Estimates for ideal, clean interfaces

Q: What does ML-r²SCAN+rVV10 give for a film of ZrW₂(100) (Fd3̄m) on LaZn(110) (Pm3̄m)?
A: The work of separation is 3.35 J/m².

Task: estimate the ML-r²SCAN+rVV10 result for a film of MnPt(001) (P4/mmm) on W(111) (Im3̄m).
Answer: work of separation 4.9 J/m²

Q: What does ML-r²SCAN+rVV10 give for a film of Li(100) (Im3̄m) on BaAl₂Te₄(100) (P4/nbm) (remark: this method failed a lab check: work of separation)?
A: The work of separation is 0.58 J/m².

Task: estimate the ML-r²SCAN+rVV10 result for a film of NdHg(110) (Pm3̄m) on Co(100) (Fm3̄m).
Answer: work of separation 2.94 J/m²

Q: What does ML-r²SCAN+rVV10 give for a film of Zn₂SnO₄(101) (Imma) [spinel (111)] on RuSb₂(010) (Pnnm)?
A: The work of separation is 0.87 J/m².

Q: What does ML-r²SCAN+rVV10 give for F-43m ZnSe(110) on Pnma NdScO3(100)?
A: The work of separation is 1.18 J/m².

Task: estimate the ML-r²SCAN+rVV10 result for a film of ZnTe(100) (F4̄3m) on InGaAs₂(001) (P4̄m2) [zincblende (100)].
Answer: work of separation 1.09 J/m²

Q: What does ML-r²SCAN+rVV10 give for a film of NbGa₃(101) (I4/mmm) on WP₂(010) (Cmc2₁)?
A: The work of separation is 2.75 J/m².

Q: What does ML-r²SCAN+rVV10 give for a film of NdTe(100) (Fm3̄m) on NdS₂(100) (P2₁/c) (remark: this method failed a lab check: work of separation)?
A: The work of separation is 0.85 J/m².

Q: What does ML-r²SCAN+rVV10 give for a film of RuO₂(100) (P4₂/mnm) on PdSb₂(110) (Pa3̄)?
A: The work of separation is 1.74 J/m².

Q: What does ML-r²SCAN+rVV10 give for P4/mmm FePt(001) on Pm-3m BaMoO3(110)?
A: The work of separation is 2.47 J/m².

Task: estimate the ML-r²SCAN+rVV10 result for a film of Zr₅Si₃(101̄0) (P6₃/mcm) on AlGaAs₂(112) (P4̄m2) [zincblende (110)] (remark: this method failed a lab check: work of separation).
Answer: work of separation 2.52 J/m²